Neural-network predictions for known or invented materials:

We ran ML-r²SCAN on FeNi on GaN(0001) and found that its interfacial energy per unit area (γ_int) is 2.80 J m-2.

When Ba3NaO9Ru2 (0001) in No. 194 is calculated with ML-r²SCAN, the surface energy σ is 0.68 J m-2.